Estimates, from a fitted model

# ML-estimated C11 [GPa]; ML-estimated highest phonon frequency [cm-1]; ML-estimated melting point [kelvins]; ML-estimated volume per atom [Å³ per atom]
Mo₃Sb₅.₇₆Te₁.₂₄ is 180 270 1474 23
Ga₂Na₂B₂O₇ is 100 1300 1226 12.2
cubic MgO₉Pb₃Ta₂ (space group Pm3̄m) is 170 810 1653 13.3
CsBaF₃ is 66 270 1282 24
Si3Se5 is 20 540 829 27
BaCd2BAs3 is 78 750 1148 25
BiAgK₂Cl₆ is 40 280 711 29
PrHO is 170 1100 1874 14.5